Surrogate-model predictions

Crystal, Symmetry, System, Theory, Result
rhombohedral perovskite lanthanum aluminate, -, Zn_La–Ge_La complex, surrogate HSE06, "pair binding energy (positive if bound) for p-type limit, E_F = E_v 0.49 eV"
monoclinic zirconia, #14, N_O–Be_Zr complex, ML-estimated HSE06, pair binding energy (positive if bound) for neutral pair from neutral constituents 3.33 eV
zircon-type hafnium silicate, -, V_O–V_O complex, estimated HSE06, pair binding energy (positive if bound) for V_O[2-] + V_O[-] → (V_O–V_O)[3-] 0.69 eV
IGZO, #10, "Ga_In–As_O complex, ordered alloy", estimated HSE06, pair binding energy (positive if bound) for As_O[3+] + Ga_In[0] → (As_O–Ga_In)[3+] 0.93 eV
cubic calcium fluoride, -, Mn_i–I_F complex, estimated HSE06, pair binding energy (positive if bound) for neutral pair from neutral constituents 0.51 eV
hexagonal germanium dioxide, -, In_Ge–Br_O complex, ML-HSE06, pair binding energy (positive if bound) for Br_O[+] + In_Ge[+] → (Br_O–In_Ge)[2+] 0.64 eV
4H-silicon carbide, -, Te_Si–Be_Si complex, estimated HSE06, pair binding energy (positive if bound) for neutral pair from neutral constituents 5.16 eV
wurtzite GaN, P63mc, Li on Ga's site next to Re on Ga's site, surrogate HSE06, pair binding energy (positive if bound) for neutral pair from neutral constituents 4.57 eV
cubic Sc2O3, Ia-3, W on Sc's site next to interstitial Cr, ML-predicted HSE06, pair binding energy (positive if bound) for W_Sc[+] + Cr_i[0] → (W_Sc–Cr_i)[+] 1.05 eV
bixbyite In2O3, Ia-3, S on O's site next to S on O's site, ML-predicted HSE06, pair binding energy (positive if bound) for S_O[0] + S_O[0] → (S_O–S_O)[0] 0.21 eV
magnesium oxide, -, V_Mg–Te_O complex, surrogate HSE06, pair binding energy (positive if bound) for neutral pair from neutral constituents 5.21 eV
alpha-tin monoxide, -, Li_i–As_O complex, surrogate HSE06, pair binding energy (positive if bound) for As_O[-] + Li_i[+] → (As_O–Li_i)[0] 0.51 eV
HfZrO4, Pc, "vacancy of Zr next to interstitial O, an ordered alloy", ML-estimated HSE06, pair binding energy (positive if bound) for V_Zr[0] + O_i[2+] → (V_Zr–O_i)[2+] 2.4 eV
germanium, -, H_i–O_Ge complex, estimated HSE06, pair binding energy (positive if bound) for O_Ge[0] + H_i[+] → (O_Ge–H_i)[+] 2.05 eV
ferroelectric orthorhombic hafnium oxide, -, O_i–K_i complex, estimated HSE06, pair binding energy (positive if bound) for E_F = E_v + E_g/2 0.81 eV
beta-gallium oxide, -, Mo_Ga–Mg_Ga complex, surrogate HSE06, pair binding energy (positive if bound) for Mg_Ga[-] + Mo_Ga[+] → (Mg_Ga–Mo_Ga)[0] 0.48 eV